| crystal | symmetry | method | ε(0) |
|---|---|---|---|
| Rb$_{2}$PbP$_{2}$O$_{7}$ | C2/c | ML-r2SCANh | 11.1 |
| Gd$_{4}$Sc$_{4}$GaB$_{7}$O$_{24}$ | P$\bar{1}$ | ML-HSE06 | 14.3 |
| Zr3V6Ni12SnO32 | C2 | ML-r2SCAN+U and HSE06 | 15.6 |
| K$_{4}$TeAt$_{2}$ | I4/mmm | ML-r²SCAN | 6.7 |
| Ag$_{2}$Mg$_{3}$Ge$_{2}$Te$_{6}$ | R$\bar{3}$m | ML-r2SCAN+rVV10 | 96 |
| lithium scandium tetrafluoride | Pbcn | ML-r²SCAN | 8.9 |
| C$_{7}$H$_{8}$FNO$_{2}$S | P2$_{1}$/c | ML-r²SCAN | 3.81 |
| ScGa$_{2}$AlO$_{6}$ | C2/c | ML-r²SCAN | 11.6 |
| Sr$_{2}$(BO$_{3}$)Br | P$\bar{3}$m1 | ML-r²SCAN | 7.4 |
| Ra$_{3}$(AsO$_{4}$)$_{2}$ | R$\bar{3}$m | ML-r²SCAN | 15.4 |
| PrPS | P3m1 | ML-r²SCAN | 16.3 |
| HfGeMoO$_{6}$ | P4$_{2}$nm | ML-HSE06 | 24.0 |
| BiAuI$_{6}$ | R$\bar{3}$ | ML-r²SCAN | 21.1 |
| LiVCoGa | F$\bar{4}$3m | ML-r²SCAN | 49.6 |
| LaMoSbO$_{6}$ | Pnna | ML-r2SCAN+U and HSE06 | 18.1 |
| C$_{6}$H$_{4}$Ag$_{2}$N$_{4}$ | P2$_{1}$/c | ML-r2SCAN+rVV10 and PBEsol+U | 5.79 |